Machine-learning estimates

formula & symmetry & case & functional & remark & result \\
\hline
trigonal Cr-Co-Cu-Pt compound Cr$_{10}$Co$_3$Cu$_2$Pt$_{45}$ & P$\bar{3}$1m & - & ML-r²SCAN & - & plasma frequency 3.38 eV \\
InAgBiF6 & P3 & - & ML-r2SCAN+U+rVV10 and HSE06 & - & ε(0) 24.4 \\
Zn$_{0.125}$Cd$_{0.4375}$Mg$_{0.4375}$S/Zn$_{0.8125}$Mg$_{0.1875}$S$_{0.6875}$Te$_{0.3125}$ heterojunction, coherently strained to (001)-oriented ZnSe & - & - & ML-HSE06 with spin–orbit coupling & this method failed a lab check & conduction band step from the first layer to the second layer 0.35 eV \\
(001) monoclinic magnesium neodymium gallium oxide MgNd$_2$Ga$_2$O$_7$ surface & P2$_1$/c & - & ML-r²SCAN & 4f levels left out & ionization potential 6.19 eV \\
amorphous SiO$_2$/HfO$_2$ with a mixed-oxide dipole layer (75% Sn, 25% V) & - & - & ML-r²SCAN & a learned potential made the glass; this method failed a lab check; the HfO2 is largely crystalline & threshold voltage shift -0.080 V \\
tetragonal FeSbO$_4$ (iron(III) antimonate) & P$\bar{4}$2$_1$m & (201) surface & ML-r²SCAN & - & ionization potential 7.01 eV \\
(101) triclinic TiNi$_2$Si$_2$O$_8$ surface & P$\bar{1}$ & from the bulk band edges & ML-HSE06 & - & ionization potential 8.09 eV \\
(110) tetragonal aluminum platinum tin carbide AlPt$_2$Sn$_2$C surface & I4/mmm & - & ML-r²SCAN & - & E$_{vac}$ − E$_F$ 4.48 eV \\
a-Ge$_{0.54}$Ta$_{0.41}$Sc$_{0.05}$O$_{2.18}$ & - & - & ML-r²SCAN & a learned potential made the glass & predicted E$_g$ including tail states 3.84 eV \\
triclinic Ir$_7$V$_3$Ti$_3$Ba$_2$N$_2$ & P1 & - & ML-HSE06 & - & predicted energy band gap 0.00 eV \\
tetragonal lanthanum telluride La$_8$Te & I4/mmm & - & ML-r2SCAN+rVV10 & - & compression modulus 30.6 GPa \\
(111) tetragonal Co-Ni-Pd compound Co$_2$NiPd surface & P4/mmm & - & ML-r²SCAN & - & E$_{vac}$ − E$_F$ 4.89 eV \\